Calculated results with some random noise added

ZnSe (F-43m), In on interstitial sites in charge state +3, zinc-blende by approximate r2SCAN -> migration barrier (in all three dimensions) 1.84 eV
alpha-Al2O3 (R-3c), nearest-neighbor pair of N on the O site and a C_Al substitution by approximate HSE06 (remark: C_Al–N_O(-4) has rearranged away from the named sites; C_Al–N_O(-4) may not be converged; the host may rearrange around C_Al–N_O(-4); the host may rearrange around C_Al(-3)) -> binding energy for C_Al(-3) + N_O(-1) → C_Al–N_O(-4) -0.56 eV